The following values are all machine-learning estimates of the named functional's results, rather than calculations or measurements. Some random noise has been added.

This section concerns the Sc_Ge substitutional defect in the first coordination shell of an interstitial Pt atom in SiGe, whose neutral complex binding energy in ML-HSE06 is about 3.5 eV.
Property: incremental binding energy (separate cluster and interstitial minus the combined complex, all neutral); system: an interstitial Ta atom trapped by the vacancy-dopant cluster Sb4V in Ge (Fd-3m); ML-HSE06 value: 1.6 eV.
For a complex of one vacancy and one N on adjoining lattice sites in silicon after capturing F at an interstitial site, the interstitial binding energy (relative to the existing neutral cluster and a distant neutral interstitial, positive if bound) at the ML-HSE06 level of theory is about 2.8 eV.
Checked the ML-HSE06 interstitial binding energy (relative to the existing neutral cluster and a distant neutral interstitial, positive if bound) for a vacant site bordered by three Sb in substitutional positions in Si after capturing an extra N atom between lattice sites and got 1.0 eV.
Note that the ML-HSE06 neutral-interstitial binding energy for N at an interstitial site held at the dopant-decorated vacancy Sb2V in Ge (Fd-3m) is 1.8 eV.
ML-HSE06 predicts the capture energy (drop in energy on adding one neutral interstitial to the neutral cluster) for the S_i defect trapped by a dopant-vacancy complex of composition NV in Ge (Fd-3m) to be about 3.76 eV.
[ML-HSE06] The full dissociation energy (cost of separating the cluster into a vacancy and individual dopants, all neutral) for a vacant site bordered by three Zn and one Bi in substitutional positions in germanium is 5.0 eV.
For an extra Ta atom between lattice sites attached to a single Se3V defect in silicon, the interstitial trapping energy (energy before capture minus energy after, neutral charge states throughout) at the ML-HSE06 level of theory is about 1.6 eV.
